monoclinic Y$_4$AuAsSe$_2$ [No. 10] / ML-r2SCAN / rms Fermi velocity: 3.70 ×10⁵ m/s
monoclinic Ca$_3$ZrSb [No. 11] / ML-r²SCAN+rVV10 / rms Fermi velocity: 2.41 ×10⁵ m/s
monoclinic Ca$_4$Y$_6$Ni$_{10}$Ag$_3$P$_2$ [No. 11] / ML-r2SCAN / rms Fermi velocity: 2.81 ×10⁵ m/s
monoclinic Ti$_5$Sn$_4$O [No. 12] / ML-r2SCAN / rms Fermi velocity: 2.69 ×10⁵ m/s
rhombohedral Ni$_3$InGeS$_2$ [No. 166] / ML-r2SCAN / rms Fermi velocity: 3.80 ×10⁵ m/s
monoclinic Cs$_9$Mn$_6$Zn$_2$Ni$_6$S$_{20}$ [No. 8] / ML-r²SCAN+rVV10 / rms Fermi velocity: 1.17 ×10⁵ m/s
Y12Hf4GeRh17 [R3] / ML-r2SCAN / rms Fermi velocity: 3.84 ×10⁵ m/s
monoclinic Li$_3$Sc$_2$PaS$_6$ [No. 12] / ML-r2SCAN / rms Fermi velocity: 2.06 ×10⁵ m/s
rhombohedral Sr$_2$Pd$_6$Ge [No. 166] / ML-r2SCAN / rms Fermi velocity: 5.88 ×10⁵ m/s
CaLa5In3 [P63/mcm] / ML-r2SCAN / rms Fermi velocity: 2.62 ×10⁵ m/s
Ta3TlN [Pm-3m] / ML-r2SCAN / rms Fermi velocity: 4.42 ×10⁵ m/s
tetragonal Y$_2$Zn$_3$PGe$_4$ [No. 115] / ML-r2SCAN / rms Fermi velocity: 8.1 ×10⁵ m/s
orthorhombic Ti$_6$CuGa$_5$ [No. 65] / ML-r2SCAN / rms Fermi velocity: 3.98 ×10⁵ m/s
Mg3Ta3Zn2Au4 [I-4m2] / ML-r2SCAN / rms Fermi velocity: 4.62 ×10⁵ m/s
monoclinic Sc$_4$AlTeS$_2$ [No. 10] / ML-r²SCAN+rVV10 / rms Fermi velocity: 4.25 ×10⁵ m/s
cubic Sc$_5$Nb$_3$Se$_2$S$_{10}$ [No. 212] / ML-r²SCAN+rVV10 / rms Fermi velocity: 1.69 ×10⁵ m/s
trigonal Hf$_3$InCN [No. 164] / ML-r2SCAN / rms Fermi velocity: 4.34 ×10⁵ m/s
tetragonal TiRh$_5$In$_4$ [No. 123] / ML-r2SCAN / rms Fermi velocity: 4.06 ×10⁵ m/s
orthorhombic TiNi$_2$Sn$_2$ [No. 65] / ML-r2SCAN / rms Fermi velocity: 4.18 ×10⁵ m/s
ScRhIrAu [Pmmm] / ML-r2SCAN / rms Fermi velocity: 4.40 ×10⁵ m/s
cubic RuPtBi$_2$ [No. 225] / ML-r2SCAN / rms Fermi velocity: 5.63 ×10⁵ m/s
BaPdMgSn [R3m] / ML-r2SCAN / rms Fermi velocity: 5.26 ×10⁵ m/s
rhombohedral KCu$_4$Sb$_2$ [No. 166] / ML-r²SCAN+rVV10 / rms Fermi velocity: 7.71 ×10⁵ m/s
monoclinic AuLa$_6$Se$_3$S$_2$ [No. 12] / ML-r2SCAN / rms Fermi velocity: 3.29 ×10⁵ m/s
tetragonal Cr$_4$Rh$_4$Pt$_5$ [No. 87] / ML-r2SCAN / rms Fermi velocity: 2.31 ×10⁵ m/s
orthorhombic Hf$_3$Pd$_2$Cu [No. 65] / ML-r2SCAN / rms Fermi velocity: 4.22 ×10⁵ m/s
tetragonal La$_2$Sc$_6$Sn$_3$Sb [No. 129] / ML-r2SCAN / rms Fermi velocity: 2.44 ×10⁵ m/s
tetragonal Sr$_3$CaPd$_8$N$_8$ [No. 99] / ML-r2SCAN / rms Fermi velocity: 3.43 ×10⁵ m/s
orthorhombic Y$_9$Zn$_3$Bi$_2$P$_{21}$Ir$_{36}$ [No. 65] / ML-r2SCAN / rms Fermi velocity: 3.31 ×10⁵ m/s
Sr3TaNb2Pt3 [I-42m] / ML-r2SCAN / rms Fermi velocity: 3.08 ×10⁵ m/s
orthorhombic La$_3$NiGa$_{10}$ [No. 47] / ML-r2SCAN / rms Fermi velocity: 5.46 ×10⁵ m/s
tetragonal Cs [No. 139] / ML-r2SCAN / rms Fermi velocity: 5.18 ×10⁵ m/s